Estimates for ideal, clean interfaces

Formula, Functional, Remark, Result
W₅Si₃ (100) grown on CoB (001), ML-estimated r²SCAN+rVV10, -, interface separation energy 3.53 J m-2
ZrTe (101̄0) grown on Pt (110), ML-estimated r²SCAN+rVV10, -, interface separation energy 2.33 J m-2
ZnO₂H₂ (001) grown on cubic HfO₂ (110), ML-estimated r²SCAN+rVV10, -, interface separation energy 1.73 J m-2
P6422 TaSi2(10-11) on C2/c Ta6S(001), ML-estimated r²SCAN+rVV10, -, interface separation energy 5.01 J m-2
Ag₂BaGeS₄ (001) grown on MgTe₂ (100), ML-estimated r²SCAN+rVV10, -, interface separation energy 0.72 J m-2
FeCo (110) grown on YP (100), ML-estimated r²SCAN+rVV10, -, interface separation energy 2.35 J m-2
Ga(010) on SnO2-ended BaSnO3(001) (cubic perovskite structure), ML-estimated r²SCAN+rVV10, this method failed a lab check: a work of adhesion's change between two substrates, work of interfacial separation per unit area 1.63 J m-2
HfH₂ (112) grown on K₃P (0001), ML-estimated r²SCAN+rVV10, this method failed a lab check: work of separation, interface separation energy 0.99 J m-2
C54-type TiSi₂ (001)/Hf (0001) interface, ML-estimated r²SCAN+rVV10, "this method has passed no lab check, and failed one on pairs that react", work of interfacial separation per unit area 3.93 J m-2
Pm-3m FeCo(110) on Cmcm Al2TiO5(010), ML-estimated r²SCAN+rVV10, this method failed a lab check: work of separation, interface separation energy 1.63 J m-2
RuO₂ (100)/In (101) interface, ML-estimated r²SCAN+rVV10, "this method has passed no lab check, and failed one on pairs that react", work of interfacial separation per unit area 1.64 J m-2
TiAl (001) grown on TaMoN (001), ML-estimated r²SCAN+rVV10, -, interface separation energy 3.52 J m-2
InTe (111) grown on Ti₅Si₃ (0001), ML-estimated r²SCAN+rVV10, -, interface separation energy 2.63 J m-2
SrPd₂ (110) grown on TiRe (100), ML-estimated r²SCAN+rVV10, -, interface separation energy 3.61 J m-2
TiSi (210) grown on TaSb₂ (101̄), ML-estimated r²SCAN+rVV10, -, interface separation energy 1.35 J m-2
HfRu (110) grown on Ni₂In₃ (011̄1), ML-estimated r²SCAN+rVV10, -, interface separation energy 2.71 J m-2
TaN-terminated ε-TaN-type TaN (0001)/Be (0001) interface, ML-estimated r²SCAN+rVV10, "this method has passed no lab check, and failed one on pairs that react", work of interfacial separation per unit area 1.88 J m-2
LaGa₂ (0001) grown on Tc (0001), ML-estimated r²SCAN+rVV10, -, interface separation energy 3.56 J m-2
TaGe₂ (101̄0) grown on PbS (110), ML-estimated r²SCAN+rVV10, this method failed a lab check: work of separation, interface separation energy 1.41 J m-2
Cr₃C₂ (001) grown on Mg₂NF (101), ML-estimated r²SCAN+rVV10, this method failed a lab check: work of separation, interface separation energy 1.83 J m-2
ZrH₂ (101) grown on ScAl₃N₄ (010) [wurtzite (11-20)], ML-estimated r²SCAN+rVV10, this method failed a lab check: work of separation, interface separation energy 1.53 J m-2
Pm-3m HoTl(110) on Fm-3m BaF2(111), ML-estimated r²SCAN+rVV10, this method failed a lab check: work of separation, interface separation energy 0.8 J m-2
MgB₂ (0001) grown on HfB₂ (101̄1), ML-estimated r²SCAN+rVV10, -, interface separation energy 4.54 J m-2
BeTe (110) grown on ThNiSn (110), ML-estimated r²SCAN+rVV10, -, interface separation energy 1.09 J m-2